A fitted model's guesses for materials that may not exist (not simulated directly)

amorphous Ti49La26Si25 oxide by ML-r2SCAN with HSE06's shift (remark: a learned potential made the glass; this method failed a lab check) → predicted Tauc gap 4.38 eV
amorphous 47.7HfO2–13.6Al2O3–21.6MgO–17SiO2 (mol%) by ML-r2SCAN with HSE06's shift (remark: a learned potential made the glass; this method failed a lab check) → predicted Tauc gap 5.83 eV
amorphous Si50La39Al11 oxynitride with 5% N by ML-r2SCAN with HSE06's shift (remark: a learned potential made the glass; this method failed a lab check) → predicted Tauc gap 5.75 eV
amorphous 65.5P2O5–16.4Lu2O3–18.2SiO2 (mol%) by ML-r2SCAN with HSE06's shift (remark: a learned potential made the glass; this method failed a lab check) → predicted Tauc gap 7.35 eV